# Learned estimates of DFT results (not simulated directly)

Calculations on Cs2Mo3Te4 in Pm-3m with ML-r²SCAN yield a predicted direct band gap of 0.91 eV.
With ML-r2SCAN+rVV10 shifted to the HSE06 gap, we obtain for K2MgCdAs2 in P-4m2 a predicted blueshift of the absorption onset from the bandgap of 0.051 eV.